compound  space group  theory  imaginary part of the interband dielectric function at 3 eV
Sc₂CuAgSn₂ intermetallic  No. 156  ML-DFT-r2SCAN  13.6
MnNi5Ga2  I4/mmm  ML-DFT-r2SCAN  10.9
ZnZrPt2Au2  I-42d  ML-DFT-r2SCAN  18.2
La6CoGe2  R-3  ML-DFT-r2SCAN  15.3
Ti2ReCo2Be  P4/mmm  ML-DFT-r2SCAN  24.4
Ir2 N3 P2 Y3  No. 139  ML-DFT-r2SCAN  8.4
Ca3RhZn3Si2  P-62m  ML-DFT-r2SCAN  11.3
ZnIr3Al2  Cmmm  ML-DFT-r2SCAN  12.4